Surrogate-model predictions

Compound & Method & Remark & Work of separation (WoS) [J/m²] \\
\hline
Gd$_2$BiO$_2$(103) grown on Hf$_5$Ge$_3$(10-11) & ML-estimated r2SCAN+rVV10 & - & 2.29 \\
TiAlN$_2$(001) [rock salt (100)] grown on Sr$_3$Sn$_2$O$_7$(100) & ML-estimated r2SCAN+rVV10 & this method failed a lab check: work of separation & 1.9 \\
Pm-3m CsPbCl3(100) on Pnma CaTiO3(010) & ML-estimated r2SCAN+rVV10 & - & 0.94 \\
I-42d SiO2(110) on R-3m CuGaO2(01-12) & ML-estimated r2SCAN+rVV10 & - & 1.21 \\
TiRe(111) grown on CaMg$_2$As$_2$(0001) & ML-estimated r2SCAN+rVV10 & this method failed a lab check: work of separation & 2.98 \\
SnO$_2$(110) grown on Rb$_2$O(110) & ML-estimated r2SCAN+rVV10 & - & 1.65 \\
Ga(100) grown on Pt$_3$Ge$_2$(100) & ML-estimated r2SCAN+rVV10 & - & 2.76 \\
RuB$_2$(110) grown on SrTiO$_3$(100) & ML-estimated r2SCAN+rVV10 & this method failed a lab check: work of separation & 1.62 \\